Output of a DFT surrogate for known or invented materials.

Crystal  Symmetry  Case  Method  Remark  Result
Sn3Cu9TaS26  R3m, No. 160  -  ML-r2SCAN+rVV10  -  incompressibility 66 GPa
PuOI  P4/nmm, No. 129  -  ML-r²SCAN  -  r2SCAN electronic dielectric constant 5.33
Ac2BrTi  P4/nbm, No. 125  -  ML-r2SCAN+rVV10  -  formation energy from the elements -0.62 eV per atom
Hf2Li5Rb5Se9  P21, No. 4  Rb/Li site exchange, charge: 0  ML-r²SCAN  -  defect formation energy E_form of a closely spaced antisite pair 1.37 eV
monolayer BiOI in contact with NiSi2(110)  -  -  ML-r2SCAN+rVV10 with HSE06 band edges  this method failed a lab check  barrier height Φ_Bn -0.22 eV
Zr3Rh2Ag  P4/mmm  -  ML-r²SCAN  -  unscreened plasma frequency 4.54 eV
BaTiO3(100) (Amm2)/SrCaSi(001) (Pnma) interface  -  -  ML-r2SCAN+rVV10 with HSE06 band edges  -  valence band offset of BaTiO3 with respect to SrCaSi -3.25 eV
Mo3In2S6(11-22) slab  P63/mmc, No. 194  -  ML-r2SCAN+rVV10  -  WF 4.67 eV
NbMgB4  Immm, No. 71  magnesium vacancy diffusion, path: the easiest  ML-r2SCAN on a learned potential's paths  -  activation energy for migration 2.01 eV
monolayer BiOCl in contact with Sn(100)  -  -  ML-r2SCAN+rVV10 with HSE06 band edges  this method failed a lab check  barrier height Φ_Bn -0.23 eV
V3Tl2O8  P4bm, No. 100  -  ML-r2SCAN+U  -  effective mass of a hole (m*_h) 8.5 m₀
CaGa3ON3  P1  N vacancy  ML-HSE  further charges may be stable  E(+/0) - E_VBM 2.77 eV
amorphous Co33Ni26B41  -  -  ML-r²SCAN  a learned potential made the glass; the modulus is about 15% above a fully relaxed glass's  Young's modulus of elasticity 196 GPa
ZnCaSr  P4/nmm, No. 129  -  ML-r²SCAN  -  incompressibility 22.1 GPa
P4/nmm LaSF(001) on P-3m1 TiS2(0001)  -  -  ML-r2SCAN+rVV10 with HSE06 band edges  -  valence band offset of LaSF with respect to TiS2 -0.94 eV
Cd5SnAs2Cl6  P-3m1, No. 164  -  ML-r2SCAN+rVV10  -  estimated VBM–CBM gap 1.52 eV